Calculated results with some random noise added

approximate HSE06 predicts that interstitial hydrogen in HfO2 [Pca21] has a transition level above valence band (+1/-1) of 4.34 eV.
approximate HSE06 predicts that C on Al's site next to Ga on Al's site in α-Al2O3 has a transition level for +3/+2 relative to the VBM of -0.2 eV.
approximate HSE06 gives C on O's site next to Ga on Hf's site in HfZrO4 [Pc] (an ordered alloy) a binding energy for all-neutral constituents of 3.89 eV.
approximate HSE06 gives a substitutional phosphorus impurity at the silicon site adjacent to a substitutional vanadium impurity at the silicon site in 4H-silicon carbide [P63mc] an E_c − ε(+/0) of 1.89 eV.